Pt3Te4(21-30) surface (space group P63/m); ML-r2SCAN; surface energy 0.36 J/m²